Formula & Space group & System & Theory & Remark & Result \\
\hline
YAg in contact with GaN (000-1) & - & - & ML-r2SCAN with HSE06 band edges & this method failed a lab check & n-type SBH 0.48 eV \\
InP/Ge on Si(001) & - & - & ML-HSE06 + SOC & this method failed a lab check & VBO (InP relative to Ge) -0.82 eV \\
triclinic VO(SeO3)·H2O & P-1 & - & ML-r2SCAN+U & - & effective mass of a hole (m*h) 10.3 m_0 \\
glassy C51Nb31B10N8 (ρ = 2.698 g/cm³) & - & - & ML-DFT (r2SCAN) & a learned potential made the glass & zero-frequency dielectric constant 16.0 \\
monoclinic CdAl4P4Se & Cm & - & ML-hybrid DFT (HSE06) & - & predicted band-gap energy 2.46 eV \\
Sr7Zr(BO3)6 & R-3 & Er on Zr's site & ML-r2SCAN with HSE06 band edges & further charges may be stable; 4f levels left out & E(0/-) - E_VBM 1.35 eV \\
orthorhombic K2Zn3Se4 & Ibam & - & ML-DFT (r2SCAN) & - & incompressibility 29.4 GPa \\
CdBe7Se8 & F-43m & Se on Cd's site & ML-DD-RSH-CAM & further charges may be stable & E(+/0) - E_VBM 1.09 eV \\